These calculated values have been blurred a little, so none is exact

According to approximate HSE, F on the O site paired with Al on the Si site (F_O–Al_Si) in sinoite (disilicon dinitride oxide) has an Eb for Al_Si⁻¹ + F_O⁻¹ -> (Al_Si–F_O)⁻² (isolated defects minus complex) of -0.72 eV.